Approximate values from a learned model

We ran an ML model of the study of a defect (r2SCAN, against HSE06's band edges, with one trapped carrier's self-interaction removed) on the Ta_Mo defect in rhombohedral Ba3MoO6 (R-3, #148) (remark: further charges may be stable) and found that its defect formation energy E_f (E_F at midgap, most favorable chemical potentials) is 0.33 eV.
When Sr3C4Te (C2/m) is calculated with ML-r2SCAN+rVV10, the m_h* is 0.73 mₑ.
We ran ML-DFT-r2SCAN on the V_Te× defect in orthorhombic AgPTe (Pnma, #62) (under tellurium-rich conditions) and found that its defect formation energy is 0.92 eV.
When KYZnSe3 (Cmcm) is calculated with ML-r2SCAN+rVV10, the average electron effective mass is 0.62 mₑ.
When ML ZrSe2/Hf(0001) is calculated with ML-r2SCAN+rVV10 with HSE06 band edges (remark: this method failed a lab check), the n-SBH is 0.36 eV.
When monoclinic calcium orthosilicate (C2, #5) is calculated with ML-DFT-r2SCAN, the m_h* is 7.0 mₑ.
We ran ML-r2SCAN+rVV10 on a-W₀.₆₅Zn₀.₁₉Ga₀.₁₆Ox (remark: a learned potential made the glass) and found that its Young's modulus E is 42.2 GPa.
We ran ML-DFT-r2SCAN on SrLa3Y4Ga2Cu4O11 (Pm) and found that its ΔH_f is -2.71 eV/atom.
When PbI2(0001) [4H polytype] on BiOF(001) is calculated with ML-r2SCAN+rVV10 (remark: this method failed a lab check), the ideal work of separation (W_sep) is 0.24 J m-2.
When the Sn_O defect in monoclinic PdSe2O5 (C2/c, #15) is calculated with ML-DD-RSH-CAM (remark: further charges may be stable), the (+1/0) donor level above the valence band is 2.15 eV.
When Cu3Al(001) on InGaSb2(001) [zincblende (100)] is calculated with ML-r2SCAN+rVV10 with HSE06 band edges (remark: this method failed a lab check), the n-SBH is 0.13 eV.
When monoclinic NH4YAsO4F (Cc, #9) is calculated with ML-r2SCAN and r2SCAN+rVV10, the static dielectric constant ε_0 is 7.7.
When a Bi(0001)/Ta3N5(011) (pseudobrookite structure) stack is calculated with ML-r2SCAN+rVV10 with HSE06 band edges, the n-SBH is 0.05 eV.
We ran ML-r2SCAN+rVV10 on an Ag(111)/Ga2O3(010) (β-gallia structure) stack (remark: this method failed a lab check) and found that its separation work is 1.25 J m-2.
We ran ML-DFT-r2SCAN on BiTaO4 (P-1) and found that its m_h* is 1.72 mₑ.
We ran ML-r2SCAN+rVV10 with HSE06 band edges on the Ni_Mg defect in trigonal ordered MgTe0.5Se0.5 (P3m1, #156) (remark: further charges may be stable) and found that its (+1/0) donor level above the valence band is 0.27 eV.